Estimated by a model fitted to DFT

compound & functional & remark & work of separation [J/m²] \\
\hline
ScSi(010) [Cmcm] on RuAl₂(001) [Fddd] & surrogate r²SCAN+rVV10 & this method failed a lab check: work of separation & 2.41 \\
Im-3m Nb(110) on R-3m Sr2NBr(0001) & surrogate r²SCAN+rVV10 & this method failed a lab check: work of separation & 0.68 \\
BaS(100) [Fm-3m] on TiO₂(100) [P4₂/mnm] & surrogate r²SCAN+rVV10 & - & 0.66 \\
PaAs₂(001) [P4/nmm] on Cu(110) [Fm-3m] & surrogate r²SCAN+rVV10 & - & 2.07 \\
ZrNi₃(0001) [P6₃/mmc] on TiS₂(0001) [P-3m1] & surrogate r²SCAN+rVV10 & this method failed a lab check: work of separation & 2.14 \\
Bi(0001)/V-terminated V₃Si(001) & surrogate r²SCAN+rVV10 & this method has passed no lab check, and failed one on pairs that react & 1.78 \\
Pm-3n Nb3Au(100) on Pm-3m YAg(110) & surrogate r²SCAN+rVV10 & - & 3.13 \\
Ti₅Se₄(110) [I4/m] on HfB₂(11-20) [P6/mmm] & surrogate r²SCAN+rVV10 & - & 2.12 \\
Zr₃Al₃C₅(0001) [P6₃/mmc] on ThSe₂(001) [Pnma] & surrogate r²SCAN+rVV10 & this method failed a lab check: work of separation & 1.5 \\
KCl(100) [Fm-3m] on RuAs₂(101) [Pnnm] & surrogate r²SCAN+rVV10 & - & 0.36 \\
Nb₃B₂(110) [P4/mbm] on YZn(111) [Pm-3m] & surrogate r²SCAN+rVV10 & - & 3.62 \\
YIr₂(111) [Fd-3m] on Ca₂Ge(001) [Pnma] & surrogate r²SCAN+rVV10 & this method failed a lab check: work of separation & 2.29 \\
Zr(0001)/anatase-structured TiO₂(001) & surrogate r²SCAN+rVV10 & this method failed a lab check: a work of adhesion's change between two substrates & 2.81 \\
Ir(111) [Fm-3m] on Pt₃Ge₂(100) [Pnma] & surrogate r²SCAN+rVV10 & - & 3.52 \\
Cu(110) [Fm-3m] on Ni₃Ge(110) [Pm-3m] & surrogate r²SCAN+rVV10 & - & 4.94 \\
RbTmO₂(10-11) [R-3m] on PrScO₃(100) [Pnma] & surrogate r²SCAN+rVV10 & - & 1.25 \\